Machine-learning estimates for materials that may not exist (not calculations):

Crystal  Symmetry  Functional  Absorption of a small sphere in water (400 to 700 nm) [μm²/μm³]
BiScZr2Ca2Sb2  No. 127  ML-r2SCAN+rVV10  13.5
Y2TiBIr2Ru2Rh2  Pmmn  ML-r²SCAN  10.4
CoMg11La  No. 12  ML-r²SCAN  13.8
Pd4MgY  No. 216  ML-r²SCAN  18.2
PtRu3  No. 187  ML-r²SCAN  6.28
Ca2SiP  No. 63  ML-r2SCAN+rVV10  11.1
Au3Zn2Ce2  No. 63  ML-r²SCAN  23.0
GaLa2  No. 139  ML-r²SCAN  15.4
CaSr2Si2  No. 162  ML-r²SCAN  14.5
Pb3Sn21Gd7Ca  No. 129  ML-r²SCAN  12.8
Li2Zr7Hg2S10O  R3  ML-r2SCAN+rVV10  14.4
Ba3Mg6In13Pd3Rh2  P2/m  ML-r²SCAN  17.7